Surrogate-model predictions

At the ML-predicted DFT (r2SCAN) level, Mn migration by the interstitial mechanism in AlN (P63mc) (wurtzite, charge 0) shows a migration barrier of 1.09 eV.
According to estimated DFT (r2SCAN), vacancy-assisted diffusion of substitutional W on Be sites in BeO (P6$_{3}$mc) (wurtzite, -2 charge state) has a migration barrier of 2.5 eV.
According to estimated hybrid DFT (HSE06), diffusion of interstitial Ta in Ga$_{2}$O$_{3}$ (C2/m) (β-phase, +2 charge state) has a migration barrier of 1.58 eV.
At the ML-DFT (r2SCAN) level, vacancy-assisted diffusion of substitutional Ge on Mg sites in MgO (Fm$\bar{3}$m) (rock-salt, -2 charge state) shows a migration barrier of 2.25 eV.
According to surrogate DFT (r2SCAN), diffusion of interstitial Pd in Cu$_{2}$O (Pn$\bar{3}$m) (cuprite, +3 charge state) has a migration barrier of 0.82 eV.
According to ML-estimated hybrid DFT (HSE06), vacancy-assisted diffusion of substitutional Cu on C sites in C (Fd$\bar{3}$m) (diamond-cubic, +1 charge state) has a migration barrier of 7.03 eV.
According to surrogate hybrid DFT (HSE06), I migration by the vacancy mechanism in SiC (F-43m) (3C, on Si's site, paired with a vacancy of Si, charge -2) has a migration barrier of 4.24 eV.
At the ML-hybrid DFT (HSE06) level, vacancy-assisted diffusion of substitutional P on O sites in Al$_{2}$O$_{3}$ (C2/m) (θ-phase, -1 charge state) shows a migration barrier of 4.49 eV.
According to ML-hybrid DFT (HSE06), diffusion of interstitial Sn in AlLaO$_{3}$ (R$\bar{3}$c) (rhombohedral, +2 charge state) has a migration barrier of 1.37 eV.
According to ML-DFT (r2SCAN), vacancy-assisted diffusion of substitutional Al on C sites in TaC (Fm$\bar{3}$m) (rock-salt) has a migration barrier of 4.14 eV.
According to surrogate DFT (r2SCAN), diffusion of interstitial Pd in InP (F$\bar{4}$3m) (zinc-blende, +1 charge state) has a migration barrier of 0.49 eV.
According to surrogate DFT (r2SCAN), Au migration by the interstitial mechanism in HfO2 (P21/c) (monoclinic, charge +1) has a migration barrier of 2.34 eV.